Estimated by a model fitted to DFT

Task: estimate the surrogate HSE06 result for a calcium atom occupying a tin site next to gallium replacing a tin atom in rutile SnO2.
Answer: binding energy (positive if they attract) (between neutral defects) 1.13 eV

Task: estimate the ML-estimated HSE06 result for the 1NN complex of the Sn_Si substitutional defect with a single Sb atom replacing Si in α-quartz SiO2.
Answer: binding energy evaluated at the conduction band's bottom -0.95 eV

Task: estimate the ML-predicted HSE06 result for a nearest-neighbor pair of S at a Se site and Mo replacing a Zn atom in zinc-blende ZnSe (remark: shallow levels aren't counted).
Answer: transition level above valence band (+1/0) 1.26 eV

Q: What does ML-predicted r2SCAN give for Re atom at an interstitial site in charge state +3 in HfO2 in Pca21 (polar orthorhombic)?
A: The kinetic barrier to long-range diffusion is 2.7 eV.

Task: estimate the ML-estimated HSE06 result for a complex of scandium replacing a gallium atom and silicon substituting for nitrogen in wurtzite GaN.
Answer: association energy for Sc_Ga(0) + Si_N(+1) → Sc_Ga–Si_N(+1) 0.01 eV

Q: What does ML-HSE06 give for mobile interstitial Ga with charge +1 in zinc-blende AlAs?
A: The energy barrier for diffusion (excluding formation) is 1.26 eV.

Q: What does surrogate HSE06 give for one Sn atom in place of a host Al atom in the first coordination shell of an interstitial Be atom in wurtzite AlN in P63mc (remark: shallow levels aren't counted)?
A: The ε(+1/-1) − E_V is 4.58 eV.

Q: What does surrogate HSE06 give for the 1NN complex of Br occupying one C site with the I-on-C substitution in 4H-SiC (remark: shallow levels aren't counted)?
A: The thermodynamic +1/0 level above the valence band is 2.38 eV.

Q: What does ML-estimated HSE06 give for H at an interstitial site next to the Li_Al substitutional defect in θ-Al2O3?
A: The fixed-charge binding energy for Li_Al(-1) + H_i(+1) → Li_Al–H_i(0) is 1.45 eV.

Q: What does ML-predicted r2SCAN give for Br on O moving with a neighbouring V_O, q = +3 in SnO in P4/nmm (tetragonal)?
A: The migration barrier is 1.48 eV.

Q: What does surrogate HSE06 give for Mg on Si's site next to Nb on Si's site in orthorhombic Si2N2O (remark: shallow levels aren't counted)?
A: The -2/-3 ionization level above the VBM is 5.73 eV.

Task: estimate the surrogate r2SCAN result for interstitial N atoms [+1] in rhombohedral LaAlO3.
Answer: activation energy for migration 1.97 eV